Estimated by a model fitted to DFT

| Compound | Space group | System | Method | Result |
|---|---|---|---|---|
| monoclinic hafnium oxide | P2_1/c, #14 | Si(Hf)-Li(Hf) complex | ML-HSE06 | complex binding energy (Li(Hf)^{-} + Si(Hf)^{0} ⇌ (Li(Hf)-Si(Hf))^{-}, positive if bound) 1.26 eV |
| GaN (gallium nitride) | - | Va(Ga)-Va(Ga) complex | surrogate HSE06 | complex binding energy (Va(Ga)^{+} + Va(Ga)^{+} ⇌ (Va(Ga)-Va(Ga))^{2+}, positive if bound) 0.63 eV |